ML-r²SCAN with HSE06's shift gives amorphous phosphorus tantalum oxide (Ta/(P+Ta) = 0.26) (remark: a learned potential made the glass; this method failed a lab check) an estimated Tauc gap of 5.0 eV.
ML-r²SCAN with HSE06's shift predicts that a-Ge–Te–S (18 at.% Ge, 18 at.% Te and 64 at.% S) (remark: a learned potential made the glass; this method failed a lab check) has an estimated Tauc gap of 1.5 eV.
ML-r²SCAN with HSE06's shift gives amorphous La4Ta93Sb3 (remark: a learned potential made the glass; this method failed a lab check) an estimated Tauc gap of 2.7 eV.
ML-r²SCAN with HSE06's shift gives a-Hf<sub>0.45</sub>La<sub>0.26</sub>Al<sub>0.17</sub>Zr<sub>0.12</sub>O<sub>x</sub> (remark: a learned potential made the glass; this method failed a lab check) an estimated Tauc gap of 5.5 eV.
ML-r²SCAN with HSE06's shift gives a-Al<sub>0.73</sub>Ga<sub>0.21</sub>W<sub>0.06</sub>O<sub>x</sub> (remark: a learned potential made the glass; this method failed a lab check) an estimated Tauc gap of 4.6 eV.
ML-r²SCAN with HSE06's shift gives a-Ta<sub>0.44</sub>Ti<sub>0.34</sub>Hf<sub>0.22</sub>O<sub>x</sub> (remark: a learned potential made the glass; this method failed a lab check) an estimated Tauc gap of 4.3 eV.
ML-r²SCAN with HSE06's shift predicts that a-Al<sub>0.67</sub>Ti<sub>0.22</sub>Hf<sub>0.11</sub>O<sub>x</sub> (remark: a learned potential made the glass; this method failed a lab check) has an estimated Tauc gap of 4.4 eV.
ML-r²SCAN with HSE06's shift gives a-Ge–Si–Sb–S (41 at.% Ge, 5 at.% Si, 7 at.% Sb and 47 at.% S) (remark: a learned potential made the glass; this method failed a lab check) an estimated Tauc gap of 0.9 eV.
ML-r²SCAN with HSE06's shift predicts that a-Ti–Se (32 at.% Ti and 68 at.% Se) (remark: a learned potential made the glass; this method failed a lab check) has an estimated Tauc gap of 1.7 eV.
ML-r²SCAN with HSE06's shift gives amorphous Sb32Te26S34Se8 (remark: a learned potential made the glass; this method failed a lab check) an estimated Tauc gap of 1.0 eV.
ML-r²SCAN with HSE06's shift predicts that a-La-Sc-Ta-O-N (cation ratio La:Sc:Ta = 58:28:14, N/(N+O) = 0.38) (remark: a learned potential made the glass; this method failed a lab check) has an estimated Tauc gap of 3.2 eV.
ML-r²SCAN with HSE06's shift predicts that a-Al<sub>0.5</sub>B<sub>0.44</sub>Ta<sub>0.06</sub>O<sub>x</sub> (remark: a learned potential made the glass; this method failed a lab check) has an estimated Tauc gap of 5.7 eV.